Surrogate-model predictions for possibly hypothetical materials (not first-principles results).

| compound | functional | remark | static dielectric constant ε$_0$ |
|---|---|---|---|
| amorphous Ti54Nb36Fe10 oxide | ML-DFT (r2SCAN) | a learned potential made the glass | 27.2 |
| amorphous In37Zn35Zr18Ga10 oxide | ML-DFT (r2SCAN) | a learned potential made the glass | 16.4 |
| Ga–Ge–As–Te glass (7 at.% Ga, 16 at.% Ge, 33 at.% As and 44 at.% Te) | ML-DFT (r2SCAN) | a learned potential made the glass | 20.5 |
| amorphous C49Y24Ti16Al11 oxide | ML-DFT (r2SCAN) | a learned potential made the glass | 11.3 |
| amorphous Zn62Ga26Nb12 oxide | ML-DFT (r2SCAN) | a learned potential made the glass | 14.4 |
| ZrNaAlBO$_x$ glass (Zr:Na:Al:B = 40:35:15:10) | ML-DFT (r2SCAN) | a learned potential made the glass | 12.8 |
| HfWBiLaO$_x$ glass (Hf:W:Bi:La = 38:32:16:14) | ML-DFT (r2SCAN) | a learned potential made the glass | 16.7 |
| Ge–Si–S glass (31 at.% Ge, 38 at.% Si and 31 at.% S) | ML-DFT (r2SCAN) | a learned potential made the glass | 13.4 |